Estimated by a model fitted to DFT

| formula | symmetry | case | theory | result |
|---|---|---|---|---|
| β-gallium oxide | - | (Ca_Ga + Mo_Ga) complex | estimated HSE | complex binding energy (positive = bound) for neutral pair from neutral constituents 2.9 eV |
| baddeleyite (zirconia) | - | (C_Zr + F_i) complex | estimated HSE | complex binding energy (positive = bound) for n-type limit, EF = Ec -0.1 eV |
| alpha-Al2O3 | R-3c | Sn on Al's site next to interstitial Ni | ML-estimated HSE | complex binding energy (positive = bound) for Sn_Al (q = -1) + Ni_i (q = -1) ⇌ (Sn_Al-Ni_i) (q = -2) 0.85 eV |
| beta-silicon nitride | P6_3/m | (Ca_Si + Mg_Si) complex | ML-HSE | complex binding energy (positive = bound) for Ca_Si (q = -1) + Mg_Si (q = -2) ⇌ (Ca_Si-Mg_Si) (q = -3) -0.55 eV |
| B4 zinc oxide | - | (Na_Zn + Na_Zn) complex | surrogate HSE | complex binding energy (positive = bound) for neutral pair from neutral constituents -0.07 eV |
| monoclinic HfO2 | P21/c | Al on Hf's site next to interstitial Be | ML-HSE | complex binding energy (positive = bound) for Al_Hf (q = 0) + Be_i (q = +2) ⇌ (Al_Hf-Be_i) (q = +2) 0.79 eV |
| hexagonal La2O3 | P-3m1 | C on La's site next to a vacancy of La | estimated HSE | complex binding energy (positive = bound) for C_La (q = +1) + V_La (q = -3) ⇌ (C_La-V_La) (q = -2) 0.92 eV |
| monoclinic ordered Hf0.5Zr0.5O2 | Pc | (C_Zr + N_O) complex, ordered alloy | surrogate HSE | complex binding energy (positive = bound) for Fermi level at the host's own trapped hole's level 3.07 eV |
| c-silicon | - | interstitial chlorine atom paired with an interstitial vanadium atom | estimated HSE | complex binding energy (positive = bound) for Cl_i (q = 0) + vanadium_i (q = 0) ⇌ (Cl_i-vanadium_i) (q = 0) 1.41 eV |
| rhombohedral lanthanum aluminate | - | (Y_La + V_Al) complex | surrogate HSE | complex binding energy (positive = bound) for neutral pair from neutral constituents 0.16 eV |
| 2H-WS2 | P63/mmc | Mo on W's site next to interstitial Na | estimated HSE | complex binding energy (positive = bound) for Mo_W (q = 0) + Na_i (q = +1) ⇌ (Mo_W-Na_i) (q = +1) -0.1 eV |
| zinc-blende SiGe | F-43m | P on Si's site next to interstitial Cu, an ordered alloy | ML-predicted HSE | complex binding energy (positive = bound) for P_Si (q = +1) + Cu_i (q = +1) ⇌ (P_Si-Cu_i) (q = +2) -0.28 eV |